Machine-learning estimates (not first-principles results):

According to ML-r2SCAN+rVV10, the AlNi9Sn2(110) surface (P4/mmm) has a surface energy per unit area of 2.3 J/m2.
At the ML-r2SCAN level, the N5ScTi4(010) surface (Immm) shows an electron work function of 2.5 eV.
According to ML-r2SCAN, Cs5FH4 (R-3m) has a CBM effective mass of 0.6 mₑ.
According to ML-r2SCAN+rVV10 with HSE06 band edges, a film of Pna2_1 MgSiN2(010) on P-4m2 Si3Ge(210) [diamond structure (310)] has a hole barrier from the film into the substrate of -2.7 eV.
At the ML-r2SCAN level, the Al2BaO6Zr(110) surface (I4/mmm) shows a surface energy per unit area of 1.1 J/m2.
At the ML model of the study of adsorption in HSE06 (starting from r2SCAN's structures) level, the La2Pt5Zn5(001) surface (Pmmm) shows an energy of adsorption of NH3 from the Heyd–Scuseria–Ernzerhof (HSE06) functional of -0.8 eV.
According to ML-r2SCAN+rVV10 with HSE06 band edges, Cr(110) on SnO2(110) (rutile structure) has a ΦBn of -0.4 eV.
At the ML-r2SCAN level, Ca2Ga10Nd10O35Zn3 (P-1) shows a bulk modulus K of 172 GPa.